Estimated by a model fitted to DFT

N on O's site next to Te on O's site in α-quartz SiO2 was studied in ML-predicted HSE06 (remark: shallow levels aren't counted), where its location of ε(+1/0) above the valence band edge equals 3.2 eV.
Within ML-estimated HSE06, the first-neighbour pair formed by Ta at a site normally held by Hf and one B atom in place of a host Hf atom in Hf0.5Zr0.5O2 in hafnia's polar orthorhombic form, with Hf and Zr in alternate (001) planes (remark: shallow levels aren't counted) is found to have a transition level above valence band (0/-1) of 4.89 eV.
The Sn_Si-Si_i complex in beta-Si3N4 was studied in ML-predicted HSE06 (remark: shallow levels aren't counted), where its thermodynamic charge transition level (+2/0) from the valence band equals 2.23 eV.
Ca on Hf's site next to Fe on Hf's site in ferroelectric orthorhombic HfO2 was studied in surrogate HSE06 (remark: shallow levels aren't counted), where its transition level for 0/-1 relative to the VBM equals 1.27 eV.